Predictions of a model fitted to DFT for possibly hypothetical materials (not calculations)

Calculations on bilayer NiTe3 with ML-r²SCAN+rVV10 (remark: this method failed a lab check) yield a reversible work of separation per unit interface area of 0.532 J/m2.
With ML-r²SCAN+rVV10, we obtain for bilayer CuSe (remark: this method failed a lab check) a reversible work of separation per unit interface area of 0.374 J/m2.
With ML-r²SCAN+rVV10, we obtain for bilayer ThTiTe4 (remark: this method failed a lab check) a reversible work of separation per unit interface area of 0.304 J/m2.
With ML-r²SCAN+rVV10, we obtain for bilayer RuBr3 (remark: this method failed a lab check) a reversible work of separation per unit interface area of 0.230 J/m2.
With ML-r²SCAN+rVV10, we obtain for bilayer AlGeTe3 (remark: this method failed a lab check) a reversible work of separation per unit interface area of 0.249 J/m2.
Calculations on bilayer CrSbSe4 with ML-r²SCAN+rVV10 (remark: this method failed a lab check) yield a reversible work of separation per unit interface area of 0.304 J/m2.
With ML-r²SCAN+rVV10, we obtain for bilayer LaTe2S (remark: this method failed a lab check) a reversible work of separation per unit interface area of 0.381 J/m2.
Calculations on bilayer MnGeTe3 with ML-r²SCAN+rVV10 (remark: this method failed a lab check) yield a reversible work of separation per unit interface area of 0.325 J/m2.
Calculations on bilayer Bi2Se3 with ML-r²SCAN+rVV10 (remark: this method failed a lab check) yield a reversible work of separation per unit interface area of 0.287 J/m2.
With ML-r²SCAN+rVV10, we obtain for bilayer MnBi2Se4 (remark: this method failed a lab check) a reversible work of separation per unit interface area of 0.296 J/m2.
Calculations on bilayer Nb3WSe8 with ML-r²SCAN+rVV10 (remark: this method failed a lab check) yield a reversible work of separation per unit interface area of 0.371 J/m2.
With ML-r²SCAN+rVV10, we obtain for bilayer PdI2Cl6 (remark: this method failed a lab check) a reversible work of separation per unit interface area of 0.245 J/m2.
With ML-r²SCAN+rVV10, we obtain for bilayer CuC2S2O6Cl6 (remark: this method failed a lab check) a reversible work of separation per unit interface area of 0.166 J/m2.
Calculations on bilayer I3S4Cl with ML-r²SCAN+rVV10 (remark: this method failed a lab check) yield a reversible work of separation per unit interface area of 0.240 J/m2.
Calculations on bilayer GaSnSe with ML-r²SCAN+rVV10 (remark: this method failed a lab check) yield a reversible work of separation per unit interface area of 0.258 J/m2.
Calculations on bilayer FeOCl with ML-r²SCAN+rVV10 (remark: this method failed a lab check) yield a reversible work of separation per unit interface area of 0.222 J/m2.
Calculations on bilayer V2S2O7F2 with ML-r²SCAN+rVV10 (remark: this method failed a lab check) yield a reversible work of separation per unit interface area of 0.399 J/m2.
With ML-r²SCAN+rVV10, we obtain for bilayer Lu2I5 (remark: this method failed a lab check) a reversible work of separation per unit interface area of 0.206 J/m2.
Calculations on bilayer GeTe2 with ML-r²SCAN+rVV10 (remark: this method failed a lab check) yield a reversible work of separation per unit interface area of 0.334 J/m2.
With ML-r²SCAN+rVV10, we obtain for bilayer ScS2Te2 (remark: this method failed a lab check) a reversible work of separation per unit interface area of 0.334 J/m2.
Calculations on bilayer CaI2(H2O)2 with ML-r²SCAN+rVV10 (remark: this method failed a lab check) yield a reversible work of separation per unit interface area of 0.326 J/m2.
Calculations on bilayer Cu2As4S3Cl2 with ML-r²SCAN+rVV10 (remark: this method failed a lab check) yield a reversible work of separation per unit interface area of 0.351 J/m2.
Calculations on bilayer TaRhTe4 with ML-r²SCAN+rVV10 (remark: this method failed a lab check) yield a reversible work of separation per unit interface area of 0.356 J/m2.
With ML-r²SCAN+rVV10, we obtain for bilayer La2CCl2 (remark: this method failed a lab check) a reversible work of separation per unit interface area of 0.227 J/m2.
With ML-r²SCAN+rVV10, we obtain for bilayer AgAlSb2Se6 (remark: this method failed a lab check) a reversible work of separation per unit interface area of 0.315 J/m2.
With ML-r²SCAN+rVV10, we obtain for bilayer TaFe2Te3 (remark: this method failed a lab check) a reversible work of separation per unit interface area of 0.340 J/m2.
Calculations on the CuBiP2Se6 bilayer (space group No. 148) with ML-r²SCAN+rVV10 (remark: this method failed a lab check) yield a reversible work of separation per unit interface area of 0.271 J/m2.
Calculations on bilayer LaBr(OH)2 with ML-r²SCAN+rVV10 (remark: this method failed a lab check) yield a reversible work of separation per unit interface area of 0.628 J/m2.
With ML-r²SCAN+rVV10, we obtain for bilayer GeS4I (remark: this method failed a lab check) a reversible work of separation per unit interface area of 0.231 J/m2.
Calculations on bilayer LuBr3 with ML-r²SCAN+rVV10 (remark: this method failed a lab check) yield a reversible work of separation per unit interface area of 0.180 J/m2.
With ML-r²SCAN+rVV10, we obtain for bilayer In2Te2S (remark: this method failed a lab check) a reversible work of separation per unit interface area of 0.246 J/m2.
Calculations on bilayer GaSeBr with ML-r²SCAN+rVV10 (remark: this method failed a lab check) yield a reversible work of separation per unit interface area of 0.204 J/m2.